At the ML-r2SCAN+rVV10 with HSE06 band edges level, Sc-site Zr (ZrSc) in monoclinic BaAgScSe3 (barium silver scandium selenide) (P21/m, No. 11) (in the growth that favours it most) (remark: further charges may be stable) shows a formation energy with Fermi level at valence band top (charge +1) of -0.26 eV.
At the ML-r2SCAN+U shifted to the HSE06 gap level, monoclinic Ba2CrO3(GeO4) (Cm, No. 8) shows a predicted onset above band gap of 0.077 eV.
According to ML-HSEsol, BaCd18Mg17Se36 (I-4) has a density of 4.59 g/cm³.
At the ML-r2SCAN+U shifted to the HSE06 gap level, triclinic Ni8ScB15O32 (P1, No. 1) shows an onset of direct absorption at 10 per μm of 5.98 eV.
At the ML-r2SCAN level, orthorhombic Fe-Cu compound Fe3Cu2 (Pnma, No. 62) shows a lead of parallel spins over the best other order of 35 meV per magnetic atom.
At the ML-r2SCAN level, monoclinic Ir-Au compound Ir3Au4 (P21/m, No. 11) shows a longitudinal sound speed of 3.76 km/s.
According to ML-r2SCAN, cubic Zr3Si9Ni10Pt5 (F-43m, No. 216) has a mean sound speed of 3.23 km/s.
At the ML-r2SCAN level, MgIr2SiGe (I4mm) shows a wavelength (dip in reflectance) of 466 nm.